# ML estimates for real and hypothetical materials (not first-principles results)

With ML-DFT (r2SCAN), we obtain for Th2Ni2In (Cmmm) an unscreened plasma energy (minimum over polarisation directions) of 3.06 eV. Calculations on Be$_{2}$CdS$_{5}$Zn$_{2}$ (P1, no. 1) (T = 300 K) with ML-r²SCAN+rVV10 yield a percentage contribution of four-phonon processes to the scattering of heat-carrying phonons of 8.0. With ML-DFT (r2SCAN), we obtain for P$_{3}$TeY$_{4}$ (Cmmm, no. 65) an E of 139 GPa. With ML-r²SCAN with HSE06 band edges, we obtain for bromine substituting for selenium (Br$_{Se}$) in CaHfSe$_{3}$ (Pnma, no. 62) (at the defect's most favorable μ limit) (remark: further charges may be stable) a formation energy in the +1 charge state with the Fermi level at the valence band maximum of -0.90 eV.